Neural-network predictions for materials that may not exist.

According to ML-r²SCAN+rVV10 with HSE06 band edges, the C2/m arsenic telluride (100)/P4/nmm lithium hydroxide (001) interface has a valence offset (film less substrate) of 1.46 eV.
According to ML-DFT-HSE06, Bi2SF4 (Cm) has a predicted band gap of 3.20 eV.
At the ML-r²SCAN+rVV10 with HSE06 band edges level, gold(111) on a Mg-ended potassium magnesium fluoride (001) substrate shows an electron barrier of 5.48 eV.
According to ML-DFT-r2SCAN, LiRbF2 (C2/m, monoclinic) has a mean electron mass of 0.57 electron masses.